Surrogate-model predictions

C [Fd-3m], B on C's site next to a vacancy of C by ML-estimated HSE06 (remark: shallow levels aren't counted) -> (-/2-) level relative to the valence band maximum 3.28 eV
monoclinic zirconia [P21/c], (C_O–Re_Zr) defect complex by surrogate HSE06 -> binding energy Eb (C_O[0] + Re_Zr[+] → (C_O-Re_Zr)[+], isolated defects minus complex) 2.45 eV